Estimates, from a fitted model

ML-estimated melting point [K]
Li$_{3}$VF$_{8}$ (No. 15): 687
CeIn$_{2}$ (No. 194): 1529
HCCl$_{5}$: 204
VAlO$_{2}$: 2155
Pr$_{3}$Li$_{4}$: 723
Mg$_{2}$HgS$_{3}$: 1362
MgTl2: 589
Sn$_{7}$Co$_{3}$: 1098
Sr$_{26}$Os$_{8}$Tl$_{9}$: 1100
Li$_{3}$I: 780
cesium calcium iodide: 925
As$_{0.28}$P$_{0.72}$: 924
K$_{0.09}$Cs$_{0.91}$Cl: 881
Ge$_{4}$Os: 1220
NdZr (No. 221): 1477
K2PtO2 (Immm): 1287
Cr$_{25}$Ge$_{21}$: 1299
sulfur tetrachloride: 254
AsF$_{3}$S (No. 62): 312
CsCo: 619
Cs$_{3}$LaAl$_{3}$I$_{9}$Cl$_{24}$: 487
LaBrS: 1506
AgInZr$_{2}$Se$_{6}$: 1329
Sm$_{0.0898}$La$_{2.9022}$O$_{4}$: 2334
Mo$_{5}$P$_{0.9}$B$_{2.1}$: 2414
Ce$_{0.4}$Eu$_{0.6}$: 985
Eu$_{2}$Ge$_{17}$: 864
SrNi$_{5}$: 1540
SrNaYSe$_{3}$: 1593
Ca$_{5}$Ni$_{2}$: 825
SrCdGeSe4: 1166
Sc$_{2}$Mg: 1332